Estimates, from a fitted model

For each compound: ML-estimated fundamental band gap [eV]; ML-estimated highest phonon frequency [cm⁻¹]; ML-estimated volume per atom [Å³]; ML-estimated Young's modulus [gigapascals]
TaCu$_{1.8}$Ag$_{1.2}$Se$_4$: 2.24 270 24 41
As$_{1.985}$Ni$_{0.015}$S$_3$: 2.42 390 24 28
CaSrHoFeO$_5$: 2.12 710 13.3 160
LiNbSe$_2$O$_7$: 3.80 940 13.4 76
NaH$_5$N$_2$: 4.25 3600 9.7 27
LaHS$_2$: 3.20 1600 21 59
Ag$_2$S$_{0.65}$O$_{0.35}$: 0.95 440 17.6 41
Hg3Se2IBr: 2.16 240 31 25
SrNa$_2$GeSe$_4$: 2.72 290 26 36
Cs$_3$Sb$_{1.4}$Bi$_{0.6}$Cl$_9$: 2.81 310 33 19
WTe$_{1.9}$Al$_{0.1}$: 0.26 300 26 50
BaCr$_2$GeAu$_2$S$_6$: 1.52 430 21 63
TiN$_{0.2}$O$_{1.8}$ (P4$_2$/mnm, No. 136): 2.52 840 10.4 260
CsSnI$_{2.39}$Br$_{0.61}$: 1.40 93 44 20
Si$_{0.97}$Ge$_{0.03}$O$_2$: 8.39 1200 12.9 90
SrY$_2$S$_4$: 3.04 330 24 80
Cs6As2WSe9: 1.85 310 37 18
LiCu$_2$PS$_4$: 2.84 550 18.1 71
CuP$_2$H$_7$Si$_2$NO$_6$: 3.29 3100 10.3 50
CaBrI: 5.99 210 37 21
Rb$_4$Ti$_6$Sb$_6$C$_4$O$_{29}$: 2.93 1300 14.4 80
Si$_{0.06}$Ge$_{0.94}$Na$_2$O$_6$: 4.61 970 12.8 58
LiAsCuO$_4$: 3.03 920 10.9 110
Cs$_8$TiPb$_3$Br$_{15}$Cl$_9$: 1.98 300 35 14
Ba$_3$P$_3$FO$_{10}$: 7.24 1100 15.8 73
CsHgLuSe3: 2.44 220 30 39
Os$_{0.9}$Ir$_{0.1}$As$_2$: 0.87 320 16.7 280
Ta$_2$CdS$_6$: 1.23 390 21 58
SrZnSiO$_4$: 5.81 970 13.6 110
Bi$_2$SBr$_2$O$_{11}$: 3.92 1000 15.1 49
NaInSe$_{0.72}$S$_{1.28}$: 2.67 280 22 65
KSrTeO$_3$Br: 3.95 680 22 39